Predictions of a model fitted to DFT for materials that may not exist

[ML-r²SCAN] GaSb(100)–TaAl3 interface: interfacial energy γ = 1.32 J/m2